Task: estimate the ML-DFT (r2SCAN) result for Y2V3Fe3Co4(100) in #38.
Answer: surface formation energy 2.07 J/m²

Q: What does ML-DFT (r2SCAN) give for SbAs in #10?
A: The bulk modulus K is 26.5 GPa.

Q: What does ML-DFT (r2SCAN) give for amorphous Si0.62Al0.19Ca0.14B0.05O1.1N0.43 (remark: a learned potential made the glass)?
A: The dielectric constant κ (static) is 7.19.

Q: What does ML-DFT (r2SCAN) give for TiZn3 on Cd2SeTe(110)?
A: The interfacial energy is 0.55 J/m².

Q: What does ML-HSE06 + SOC give for In0.4375Ga0.5625As/MgS on Ge(001) (remark: this method failed a lab check)?
A: The valence band discontinuity ΔEv (positive if higher in In0.4375Ga0.5625As) is 2.53 eV.

Task: estimate the ML-DFT (r2SCAN) result for LaPdGe(100) in #62.
Answer: surface formation energy 1.16 J/m²

Task: estimate the ML-r²SCAN+rVV10 result for Ta4Ca2PdSe12 (2L) (remark: this method failed a lab check).
Answer: work of adhesion (Wad) 0.318 J/m²

Task: estimate the ML-DFT (r2SCAN) result for Ba2NiPtH6 in P-31m.
Answer: bulk modulus K 50.6 GPa

Q: What does ML-r²SCAN+rVV10 give for NbFeSb(110) on cubic CdS(100) (remark: this method failed a lab check)?
A: The ideal work of separation (W_sep) is 1.92 J/m².

Task: estimate the ML-DFT (r2SCAN) result for Pu3U2Ga6WO24 in #44.
Answer: estimated band gap 0.92 eV

Q: What does ML-hybrid DFT (HSE06) give for Ca6Cu3N5(110) in #105 (from the bulk band edges)?
A: The VBM depth below vacuum is 3.40 eV.

Task: estimate the ML-r²SCAN+U result for AgGeO2 in R-3m.
Answer: ΔHf -1.14 eV/atom

Q: What does ML-r²SCAN+rVV10 with HSE06 band edges give for the Hf_La defect in LaGa3SeS3 in #11 (in the growth limit that most favours this defect) (remark: further charges may be stable)?
A: The formation energy with the Fermi level at midgap is 1.57 eV.

Q: What does ML-DFT (r2SCAN) give for the (101) surface of Mg3Nb in P21/m?
A: The work function φ is 3.70 eV.

Task: estimate the ML-DFT (r2SCAN) result for SrRh2Zn in #166.
Answer: ωp 2.80 eV

Task: estimate the ML-r²SCAN with HSE06 band edges result for the O_i defect in C7H5Br2NO in #19 (in the growth limit that most favours this defect) (remark: further charges may be stable).
Answer: formation energy with the Fermi level at midgap 1.80 eV

Q: What does ML-DFT (r2SCAN) give for SrSnP2 in #92?
A: The electron band mass is 0.45 m_e.

Task: estimate the ML-r²SCAN+rVV10 result for amorphous Al0.56Hf0.44O1.32N0.27 (remark: a learned potential made the glass).
Answer: dens. 6.54 g cm⁻³

Q: What does ML-DFT (r2SCAN) give for SrCaPt in #62?
A: The ΔHf is -0.77 eV/atom.

Q: What does ML-r²SCAN with HSE06's shift give for amorphous S51Ge38Si11 (remark: a learned potential made the glass; this method failed a lab check)?
A: The estimated optical band gap Eg from the Tauc plot is 1.12 eV.

Task: estimate the ML-DFT (r2SCAN) result for amorphous ZrO2-La2O3-P2O5-Nb2O5 (molar ratio 57.1:26.4:10:6.4) (remark: a learned potential made the glass).
Answer: dielectric constant κ (static) 20.5

Task: estimate the ML-hybrid DFT (HSE06) result for HfGeO4(11-2) in #14 (from the bulk band edges).
Answer: VBM depth below vacuum 8.86 eV

Q: What does an ML model of the study of adsorption in HSE06+D4 (starting from r²SCAN+rVV10's structures) give for GaGeTe3(0001) in #162?
A: The ΔE_ads(CO) at the HSE06-D4 level is -0.13 eV.

Task: estimate the ML-DFT (r2SCAN) result for Zn6Ga5Ir5Au4 in #31.
Answer: ωp 4.07 eV